Surrogate-model predictions

ML-predicted HSE06 gives the Ga_As substitutional defect directly beside the F-on-As substitution in ZB GaAs a binding energy (positive if they attract) (F_As(+2) + Ga_As(-2) → F_As–Ga_As(0)) of 1.41 eV.
ML-estimated HSE06 gives interstitial N directly beside an extra Cu atom between lattice sites in silicon (remark: shallow levels aren't counted) a transition level below conduction band (+1/0) of 1 eV.
surrogate HSE06 gives Ti_i(+1) in monoclinic HfO2 a rate-limiting migration barrier of 2.89 eV.
ML-predicted HSE06 predicts that Fe on Sn's site next to Si on Sn's site in litharge-type SnO has an energy lowering upon pairing, Fe_Sn(0) + Si_Sn(0) → Fe_Sn–Si_Sn(0) of 0.05 eV.
estimated HSE06 gives Be on the In sublattice adjacent to C occupying one In site in c-In2O3 a binding energy for all-neutral constituents of 2.35 eV.
ML-estimated HSE06 gives Se on P's site next to Sr on Ga's site in zinc-blende GaP a binding energy (positive if they attract) (between neutral defects) of 2.65 eV.
ML-estimated HSE06 predicts that Fe at a site normally held by Ga and Mo occupying one Ga site side by side in β-Ga2O3 (remark: shallow levels aren't counted) has a E(0/-1) − E_VBM of 3.84 eV.
ML-estimated HSE06 predicts that a complex of Ca substituting for Zn and a Ti atom occupying a Zn site in crystalline InGaZnO4, with Ga and Zn ordered in rows has a complex binding energy with E_F at the valence band's top of 0.07 eV.
ML-estimated HSE06 hybrid DFT gives a defect pair of vanadium at the Ge position and Ga at the Ge position in zinc-blende Si0.5Ge0.5 (an ordered alloy) (remark: shallow levels aren't counted) a transition level above valence band (0/-2) of 0.81 eV.
ML-HSE06 predicts that W on Ga's site next to Y on Ga's site in alpha-GaN has an energy lowering upon pairing, W_Ga(+2) + Y_Ga(0) → W_Ga–Y_Ga(+2) of 0.17 eV.
estimated HSE06 predicts that a complex of interstitial C and one K atom in an interstitial position at nearest-neighbour separation in 4H-SiC has a binding energy with the Fermi level at the valence band's top of -0.68 eV.
ML-predicted HSE06 predicts that the Ba_W-Si_W pair in 2H-WSe2 has a binding energy (positive if they attract) (between neutral defects) of 1.37 eV.
surrogate HSE06 predicts that a nearest-neighbor pair of Si substituting for La and Cd in place of one La atom in rhombohedral LaAlO3 (remark: shallow levels aren't counted) has a ε(+2/+1) above the valence band maximum of 0.38 eV.
ML-predicted HSE06 gives the Br interstitial [-1] in ZnS (space group F-43m) (zinc-blende) a migration barrier of 0.75 eV.
estimated HSE06 predicts that the N_O-Cl_i pair in hafnon (HfSiO4) has a binding energy with pair and constituents neutral of 2.64 eV.
surrogate HSE06 predicts that one Cu atom in an interstitial position immediately neighbouring the Ge-on-W substitution in 2H-WS2 has a binding energy of the -1 complex of 1.32 eV.